In₄GeS₄ [#205]; ML-r2SCAN0; static dielectric constant: 10.7
K₂PbS₂ [#14]; ML-r2SCAN+rVV10; static dielectric constant: 9.1
Zn₂Cr₂O₅ [#160]; ML-r²SCAN; static dielectric constant: 11.0
ordered CuIn₀.₅Al₀.₅S₂ [#82]; ML-r2SCANh; static dielectric constant: 8.7
SrMnSbF [#129]; ML-PBEsol+U; static dielectric constant: 15.1
La₃MoO₆ [#148]; ML-r²SCAN; static dielectric constant: 15.2
GdMgSbO [#12]; ML-r2SCAN and HSE06; static dielectric constant: 21.2
ordered ZrSn₀.₇₅Ge₀.₂₅O₄ [#123]; ML-r2SCANh; static dielectric constant: 21.3
FeAs₄ [#15]; ML-r2SCAN and PBEsol+U; static dielectric constant: 29.8
AgTiNbO₅ [#2]; ML-r2SCAN+U; static dielectric constant: 31.8
Lu2Mo4O15 [P21/c]; ML-r²SCAN; static dielectric constant: 8.7
RhPTe [#29]; ML-r²SCAN; static dielectric constant: 24.7